These calculated values have been blurred a little, so none is exact.

For a system consisting of tetragonal AlInAs₂(100) [zincblende (110)] with a tetragonal zinc cyanamide (110) overlayer, the approximate r2SCAN+rVV10 with HSE06 band edges VBM of the film relative to the substrate is -1.6 eV.
The approximate r2SCAN+rVV10 with HSE06 band edges value of the VBM of the film relative to the substrate for orthorhombic barium titanate (010) with a cubic gallium arsenide (110) overlayer is about 3.9 eV.
Density functional theory with approximate r2SCAN+rVV10 with HSE06 band edges puts the VBM of the film relative to the substrate for Fm-3m K2PdCl6(111) on Fd-3m C(111) at 0.99 eV.
Going by approximate r2SCAN+rVV10 with HSE06 band edges, the VBM of the film relative to the substrate for trigonal SrGeTeO₆(0001) with a trigonal zirconium disulfide (0001) overlayer should be about -0.76 eV.
If you need the VBM of the film relative to the substrate for hexagonal indium nitride (112̄0) with an orthorhombic silicon diselenide (010) overlayer, approximate r2SCAN+rVV10 with HSE06 band edges gives about -0.8 eV.
The short answer is that the approximate r2SCAN+rVV10 with HSE06 band edges VBM of the film relative to the substrate for silica(100) [P4₁2₁2] with a trigonal CaMg₂As₂(101̄1) overlayer is about 4.30 eV.
The VBM of the film relative to the substrate that approximate r2SCAN+rVV10 with HSE06 band edges assigns to zinc-blende zinc telluride (110) with a cubic lanthanum hafnate (110) overlayer is -2.46 eV.
Here the VBM of the film relative to the substrate for tetragonal AlInP₂(100) [zincblende (110)] with a tetragonal germanium dioxide (110) overlayer is given by approximate r2SCAN+rVV10 with HSE06 band edges as about -1.59 eV.
In this work, the VBM of the film relative to the substrate for orthorhombic BaAu₂P₄(001) with a trigonal silicon nitride (101̄0) overlayer at the approximate r2SCAN+rVV10 with HSE06 band edges level is -1.89 eV.
With the approximate r2SCAN+rVV10 with HSE06 band edges functional, the VBM of the film relative to the substrate for cuprite cuprous oxide (110) with a cubic gallium antimonide (110) overlayer works out to about 0.99 eV.
The approximate r2SCAN+rVV10 with HSE06 band edges data give the VBM of the film relative to the substrate for double perovskite tricalcium tungstate (010) with a trigonal silicon nitride (101̄0) overlayer as about 2.31 eV.
In approximate r2SCAN+rVV10 with HSE06 band edges, the VBM of the film relative to the substrate associated with P213 RuSi(100) on Fm-3m SrTe(100) is 0.57 eV.
Within the approximate r2SCAN+rVV10 with HSE06 band edges approximation, the VBM of the film relative to the substrate for orthorhombic germanium monosulfide (001) with a tetragonal Sr₄P₂O(001) overlayer takes the value about 0.13 eV.
Modelling cubic indium phosphide (110) with an orthorhombic lanthanum yttrium oxide (100) overlayer with approximate r2SCAN+rVV10 with HSE06 band edges, one finds that the VBM of the film relative to the substrate is -1.71 eV.
According to approximate r2SCAN+rVV10 with HSE06 band edges, the VBM of the film relative to the substrate for cubic scandium oxide (100) with a monoclinic indium tantalate (010) overlayer equals about -0.6 eV.
Note that the approximate r2SCAN+rVV10 with HSE06 band edges VBM of the film relative to the substrate for Imma Zn2SnO4(001) [spinel (100)] on Cmcm CaPtO3(011) is -1.1 eV.
